Estimates for ideal, clean interfaces

## Nb2GaC(0001) grown on NbGa3(101)
ML-estimated r²SCAN+rVV10 results
work of separation: 4.08 J/m²

## Cu3TaTe4(110) grown on Cu2CdSiTe4(110)
ML-estimated r²SCAN+rVV10 results
work of separation: 0.56 J/m²

## Ti(10-10) grown on In(101)
ML-estimated r²SCAN+rVV10 results
work of separation: 2.87 J/m²

## Pd4Se(001) grown on ScSe(100)
ML-estimated r²SCAN+rVV10 results
work of separation: 2.83 J/m²

## GdScO3(110) grown on ZnSnF6(01-12)
ML-estimated r²SCAN+rVV10 results
work of separation: 1.51 J/m²

## Ga(100) grown on PdCoO2(0001)
ML-estimated r²SCAN+rVV10 results
work of separation: 4.34 J/m²

## CeO2(111) grown on MgBr2(0001)
ML-estimated r²SCAN+rVV10 results
work of separation: 0.32 J/m²

## PdCu3(100) grown on Sr2B2O5(001)
ML-estimated r²SCAN+rVV10 results
remark: this method failed a lab check: work of separation
work of separation: 0.94 J/m²

## R-3m Sb(01-15) on R-3 ZnGeO3(0001)
ML-estimated r²SCAN+rVV10 results
remark: this method failed a lab check: work of separation
work of separation: 0.39 J/m²

## Zn(0001)/rock salt-structured TiN(001) interface
ML-estimated r²SCAN+rVV10 results
remark: this method has passed no lab check, and failed one on pairs that react
work of separation: 1.12 J/m²

## Pm-3m SrTiO3(110) on I-42d MgGeP2(110)
ML-estimated r²SCAN+rVV10 results
work of separation: 1.35 J/m²

## TiN(001)/BaO-terminated cubic perovskite-structured BaSnO3(001) interface
ML-estimated r²SCAN+rVV10 results
remark: this method failed a lab check: a work of adhesion's change between two substrates
work of separation: 0.9 J/m²